Estimated by a model fitted to DFT

At the ML-r²SCAN+rVV10 level, bct In(001) deposited on cubic BAs(100) (remark: this method failed a lab check: work of separation) shows a work of separation of 1.86 J/m².
According to ML-r²SCAN+rVV10, body-centered cubic Na(111) deposited on cubic Nb₃Ge(110) has a work of separation of 1.35 J/m².
According to ML-r²SCAN+rVV10, hexagonal Be(0001) deposited on Fe2P-type Pd₂Si(0001) has a work of separation of 3.08 J/m².
According to ML-r²SCAN+rVV10, cubic ScAl₃(111) deposited on tetragonal AuI(001) (remark: this method failed a lab check: work of separation) has a work of separation of 0.41 J/m².
At the ML-r²SCAN+rVV10 level, P4/mmm TiAl(001) on Fm-3m TiN(100) shows a work of separation of 2.89 J/m².
At the ML-r²SCAN+rVV10 level, β-Mg₂Si(110) deposited on orthorhombic Ag₂GeS₃(110) shows a work of separation of 1.34 J/m².
According to ML-r²SCAN+rVV10, tetragonal Sn(100) deposited on rhombohedral Sb₂Te₃(0001) (remark: this method failed a lab check: work of separation) has a work of separation of 0.39 J/m².
At the ML-r²SCAN+rVV10 level, NaCl-type ThP(100) deposited on cubic NiAl(110) shows a work of separation of 2 J/m².